Estimated by a model fitted to DFT

With surrogate r2SCAN+rVV10, we obtain for Ni3P (101) (I-4) with a Sb (01-15) (R-3m) overlayer an ideal work of separation (W_sep) of 1.89 J/m2.